ScAs contact to Si(001), with F segregated at the interface by ML-r2SCAN with HSE06 band edges (remark: this method failed a lab check) → ΦBp 0.74 eV
TaGa6Fe2Co5Ge (space group Cmcm, orthorhombic) by ML-r²SCAN → smallest principal plasma frequency 1.74 eV
Ca3Mg12Se20S3 (space group P-1) by ML-r2SCAN+rVV10 shifted to the HSE06 gap → absorption threshold for vertical transitions at α = 1 μm⁻¹ 2.32 eV
Ca2CdBeO4 (space group I-42m, tetragonal), neutral Vac_O by ML-r²SCAN → change in total cell magnetization due to one vacancy 0.001 Bohr magnetons